AlAs0.8125P0.1875/Si0.375Ge0.625 on Si0.25Ge0.75(001) was studied in ML-HSE06+SOC (remark: this method failed a lab check), where its conduction-band offset (Si0.375Ge0.625 minus AlAs0.8125P0.1875) equals 0.0 eV.

Within ML-r2SCAN with HSE06 band edges, Cr on Zn's site in Zn3Mo2O9 (space group P21/m) (remark: further charges may be stable) is found to have a (0/+1) thermodynamic transition level above the valence band edge of 3.5 eV.

Within ML-r2SCAN+rVV10, PuKS2 (space group R-3m) is found to have an electron effective mass m* of 9 m0.

Within ML-r2SCAN, MnCrV2 (space group P3m1) is found to have an average linear thermal expansivity at T = 300 K of 11 ×10⁻⁶ K⁻¹.

Within ML-PBEsol, K2Na2Sb2F10·3H2O (space group Cmcm) is found to have a bulk elastic modulus of 24 GPa.

The (102) face of Al2S3 (space group P-421c) was studied in ML-r2SCAN, where its E_vac − E_VBM equals 6.6 eV.

Se-Ge-Sb glass (26 at.% Ge and 14 at.% Sb, balance Se) was studied in ML-r2SCAN (remark: a learned potential made the glass), where its static dielectric constant ε0 equals 15.

Within ML-r2SCAN, Sn3O3N2 (space group Cmc21) (at 300 K) is found to have a kL (no isotope scattering) of 17 W/(m·K).

SrY4Sb3 (space group I4/mmm) was studied in ML-r2SCAN+rVV10, where its G-modulus equals 34 GPa.

Within ML-r2SCAN, the (51-1) face of Ga3W (space group C2/m) is found to have a surface energy per unit area of 1.3 J m⁻².

the NiSi2 (111)/monolayer InSe contact was studied in ML-r2SCAN+rVV10, where its unrelaxed work of separation W_sep equals 0.3 J m⁻².

Within ML-r2SCAN, CaAu2SiTe4 (space group I222) is found to have a formation energy of -0.5 eV per atom.

MgSc2Al2ZnSe8 (space group P21/m) (at 300 K) was studied in ML-r2SCAN+rVV10, where its kL (no isotope scattering) equals 3.2 W/(m·K).

PdNi4Ca7O12 (space group P3m1) was studied in ML-PBE0, where its formation energy equals -2.2 eV per atom.

Be4Ca3As4F2 (space group I4/mmm) was studied in ML-r2SCAN, where its estimated energy band gap equals 1.2 eV.

YRb2CsBr6 (space group P21/c) was studied in ML-r2SCAN+rVV10, where its effective mass of a hole (m*h) equals 14 m0.

The (010) surface of Rb2Zr3O6(O2) (space group Cmcm) was studied in ML-r2SCAN, where its surface energy per unit area equals 0.2 J m⁻².

Within an ML model of the study of a defect (r2SCAN, against HSE06's band edges), Ag_i in ordered AlAs0.5P0.5 (space group P-4m2) (remark: further charges may be stable) is found to have a defect formation enthalpy at mid-gap EF under the growth conditions most favourable to the defect of 1.8 eV.

Within ML-HSE06+SOC, GaSb/In0.75Al0.25As0.5625Sb0.4375 on In0.6875Ga0.3125As(001) (remark: this method failed a lab check) is found to have a conduction-band offset (In0.75Al0.25As0.5625Sb0.4375 minus GaSb) of -0.5 eV.

BaGeYO6 (space group P1) was studied in ML-r2SCAN (remark: without LO-TO splitting), where its highest Γ-point phonon frequency equals 970 cm-1.

PtRu2Sn2Sc2O12 (space group Cmme) was studied in ML-r2SCAN+U, where its electron effective mass m* equals 6 m0.

LaScO3/LaSc0.75Lu0.25O3 on La0.5Bi0.5ScO3(001) was studied in an ML model of a dielectric-dependent hybrid+SOC (remark: this method failed a lab check), where its valence-band offset (LaScO3 minus LaSc0.75Lu0.25O3) equals -0.2 eV.

Within ML-HSE06, NbAlRbCl6 (space group P-4) is found to have an estimated energy band gap of 2.1 eV.

Within ML-r2SCAN+rVV10, cubic CoSi (111) with a hexagonal PbI2 (0001) [4H polytype] overlayer (remark: this method failed a lab check) is found to have a work of separation of 0.6 J m⁻².